Estimated by a model fitted to DFT

Crystal; Space group; Case; Functional; Remark; Result
Si; Fd-3m; +2 state of diffusing W interstitials, diamond-cubic; estimated r2SCAN; -; rate-limiting migration barrier 1.44 eV
α-Al2O3; R-3c; substitutional Sn on the Al sublattice next to W substituting for Al; surrogate HSE06; shallow levels aren't counted; +2/+1 level, VBM-referenced 4.75 eV